Estimates, from a fitted model

Columns: ML-estimated lattice parameter c [Å]; ML-estimated incompressibility [GPa]; ML-estimated melting point [kelvin]
tetragonal SmNi₂P₀.₇Sn₁.₃ (I4/mmm): 11.10, 110, 1607
YCdAgSb<sub>2</sub> (P-3m1, no. 164): 6.76, 54, 1199
Tl<sub>5</sub>I<sub>4</sub>Br<sub>5</sub>N<sub>2</sub> (I4/mcm, no. 140): 11.09, 17, 539
INaO<sub>6</sub>P<sub>4</sub> (P6/mmm, no. 191): 9.19, 23, 774
Na<sub>6</sub>CdSe<sub>4</sub> (P6<sub>3</sub>mc, no. 186): 7.59, 28, 1187
CInSc2 (P63/mmc): 14.94, 100, 1848
LaAl<sub>1.5</sub>Si<sub>0.5</sub> (I4<sub>1</sub>/amd, no. 141): 8.99, 76, 1737
Sc<sub>2</sub>CF<sub>2</sub> (P-3m1, no. 164): 8.54, 110, 1958